Estimates for ideal, clean interfaces

According to ML-predicted r2SCAN+rVV10, CoAl(110) on SiO2(001) (α-cristobalite structure) (remark: this method failed a lab check: a work of adhesion's change between two substrates) has a W_sep of 2.09 J/m^2.
According to ML-predicted r2SCAN+rVV10, a tetragonal V3S(100)/cubic Si(110) junction (remark: this method failed a lab check: work of separation) has a W_sep of 3.14 J/m^2.
At the ML-predicted r2SCAN+rVV10 level, a cubic Ac(110)/tetragonal AlGaAs2(100) [zincblende (110)] junction (remark: this method failed a lab check: work of separation) shows a W_sep of 1.95 J/m^2.
According to ML-predicted r2SCAN+rVV10, Co(0001) on an α-cristobalite-structured SiO2(001) substrate (remark: this method failed a lab check: a work of adhesion's change between two substrates) has a W_sep of 2.03 J/m^2.